# Learned estimates of DFT results for materials that may not exist (not calculations)

## Ba2Ca2Ga3PtTl2(100) slab in Pm
ML-DFT-r2SCAN results
surface energy: 0.62 J/m2

## Ca2K2O7Si2(10-10) slab in P-31m
ML-DFT-r2SCAN results
ionization potential: 3.85 eV

## amorphous Si0.78Ti0.22O0.44N1.04
ML-r2SCAN+rVV10 results
remark: a learned potential made the glass
formation energy: -1.68 eV/atom

## B4F34GeSb4Sr3 in P1
ML-DFT-r2SCAN results
electronic permittivity by r2SCAN: 2.22